ML-r²SCAN with HSE06's shift gives amorphous ZrO2–Y2O3 (94.2 mol% ZrO2, 5.8 mol% Y2O3) (remark: a learned potential made the glass; this method failed a lab check) an estimated Tauc gap of 5.09 eV. an ML model of a dielectric-dependent hybrid+SOC predicts that β-Ga2O3/β-Al1.25Ga0.75O3 on β-Al0.75In0.5Ga0.75O3(−201) (remark: this method failed a lab check) has an electron barrier from the first layer into the second of 0.98 eV. an ML model of the study of a defect (r²SCAN+rVV10, against HSE06's band edges) gives Ni_i in BrHoSe [Pmmn] (remark: further charges may be stable) a defect's formation energy in mid-gap, under the growth that favours it of 1.28 eV. ML-DFT-r2SCAN gives the (110) facet of Al2Sc [Fd-3m] a work function of 4.11 eV. ML-DFT-r2SCAN gives Pt6TbZr [Fm-3m] a phonon-limited resistivity at 300 K of 10.2 μΩ cm. an ML model of a learned potential gives amorphous Ge38Si24Se38 (at.%) a density of 4.09 g/cm³. ML-r²SCAN and r²SCAN+rVV10 predicts that K2SiAs2 [Ibam] has an electronic permittivity of 5.69. ML-DFT-r2SCAN gives the (11-20) facet of CoGa3Ni [P3m1] a work function of 4.75 eV.